Estimates for ideal, clean interfaces

According to ML-predicted r2SCAN+rVV10, Ar(100) [Fm-3m] on top of ZrO2(100) [Pca2_1] has a work of separation of 0.21 J/m².